Calculated results with some random noise added

compound  space group  case  functional  remark  result
hexagonal La2O3  P-3m1  Ge on La's site next to N on O's site  approximate HSE  the host may rearrange around Ge_La–N_O(-2); some electrons of Ge_La–N_O(-4) may be the host's own  (2-/4-) thermodynamic transition level above the valence band edge 4.31 eV
cubic gallium arsenide (GaAs)  F-43m  Br_i diffusion, zinc-blende, 1- charge state  approximate r²SCAN  -  Em (3D) 0.88 eV
diamond cubic Si  Fd-3m  Pt on Si's site next to interstitial Li  approximate HSE  at or just beyond a band edge in HSE06  (2+/+) thermodynamic transition level below the conduction band edge 1.01 eV
GaN  P63mc  Mo migration by the interstitial mechanism, wurtzite, charge +3, unpaired electrons: 3  approximate HSE  If the spin changes on the way, to 1 unpaired electrons, the barrier in r2SCAN could be as low as 1.70 eV; If the spin changes on the way, to 1 unpaired electrons, the barrier in HSE06 could be as low as 1.93 eV  migration energy for two-dimensional diffusion in the (0 0 1) plane 2.53 eV